# Values estimated by a neural network for real and hypothetical materials

formula & symmetry & system & method & remark & result \\
\hline
LaZn contact on AlSb (001) & - & - & ML-r²SCAN & - & energy per unit interface area -1.11 J/m² \\
two-layer Sb₂TeS₂ & - & - & ML-r2SCAN+rVV10 & this method failed a lab check & work of separation W_sep 0.298 J/m² \\
amorphous Y0.8Nd0.2O1.5 on GaN & - & - & ML-r2SCAN with hybrid band edges & a learned potential made the glass; this method failed a lab check; 4f levels left out & ΔE_c (barrier for electrons) 1.37 eV \\
MnIn2 & P63/mmc & - & ML-HSE06 & - & formation enthalpy 0.00 eV atom⁻¹ \\
amorphous Si50C28N8O14 at 2.235 g/cm³ & - & - & ML-r²SCAN & a learned potential made the glass & static dielectric constant ε_0 9.6 \\
Sn (100) bonded to B-terminated TiB₂ (0001) & - & - & ML-r2SCAN+rVV10 & this method failed a lab check & W_sep 2.27 J/m² \\
amorphous Ta₆₅N₃₅ (2.800 g/cm3) & - & - & ML-r²SCAN & a learned potential made the glass & static dielectric constant ε_0 17.2 \\
Be₅Au contact on AlN (0001̄) & - & - & ML-r2SCAN with HSE06 band edges & this method failed a lab check & n-type SBH 1.96 eV \\
amorphous 68.4SrO-31.6Ta₂O₅ (mol%) & - & - & ML-r2SCAN with HSE06's shift & a learned potential made the glass; this method failed a lab check & estimated Tauc gap 5.21 eV \\
triclinic Ba₈TaNi₇O₂₄(O₂)₄ & P1 & - & ML-G0W0 with spin-orbit coupling & - & estimated E_gap 2.29 eV \\
amorphous Ti24Sb10Se48Te18 & - & - & ML-r2SCAN+rVV10 & a learned potential made the glass & formation energy -0.66 eV atom⁻¹ \\
orthorhombic Ba₅InSb₅ & Iba2 & - & ML-r2SCAN+rVV10 & - & elastic shear modulus 19.0 GPa \\
NbV on an amorphous HfO₂ substrate & - & - & ML-r²SCAN & a learned potential made the glass; this method failed a lab check & effective work function 3.72 eV \\
NiBi₂ contact on GaN (0001̄) & - & - & ML-r2SCAN with HSE06 band edges & this method failed a lab check & n-type SBH 1.66 eV \\
RuOsSi3 & Pbcn & neutral Ru vacancy, Ru-rich & ML-r²SCAN & - & energy of formation 3.74 eV \\
Co & Pm-3n & dilute Si solute & ML-r²SCAN & - & solution energy E_sol (elemental solute reference) -1.05 eV \\